Surrogate-model predictions

At the ML-estimated HSE06 level, the Co_i–Cd_Ga center in alpha-GaN shows a pair binding energy (positive = bound) for Cd_Ga^{-} + Co_i^{+} ⇌ (Cd_Ga-Co_i)^{0} of 0.75 eV.
At the surrogate HSE06 level, the Ca_C–Be_C center in diamond (C) shows a pair binding energy (positive = bound) for Be_C^{2-} + Ca_C^{0} ⇌ (Be_C-Ca_C)^{2-} of 3.79 eV.
At the ML-HSE06 level, La on Ti's site next to a vacancy of Ti in anatase TiO2 (space group I41/amd) shows a pair binding energy (positive = bound) for La_Ti^{-} + Vac_Ti^{4-} ⇌ (La_Ti-Vac_Ti)^{5-} of 0.12 eV.
According to ML-HSE06, Ti on Hf's site next to interstitial Cu in HfSiO4 (space group I41/amd) has a pair binding energy (positive = bound) for neutral defects of 3.54 eV.
According to ML-predicted HSE06, K on Ga's site next to O on P's site in zinc-blende GaP (space group F-43m) has a pair binding energy (positive = bound) for K_Ga^{-} + O_P^{+} ⇌ (K_Ga-O_P)^{0} of 2.17 eV.
According to surrogate HSE06, Si on O's site next to interstitial Ni in bixbyite In2O3 (space group Ia-3) has a pair binding energy (positive = bound) for Si_O^{4+} + Ni_i^{2+} ⇌ (Si_O-Ni_i)^{6+} of -1.74 eV.
At the ML-estimated HSE06 level, Re on Si's site next to Zr on Si's site in alpha-quartz SiO2 (space group P3221) shows a pair binding energy (positive = bound) for EF = Ev + Eg/2 of 0.29 eV.
According to estimated HSE06, the N_i–H_i center in wurtzite AlN (space group P63mc, hexagonal) has a pair binding energy (positive = bound) for H_i^{-} + N_i^{3-} ⇌ (H_i-N_i)^{4-} of -0.71 eV.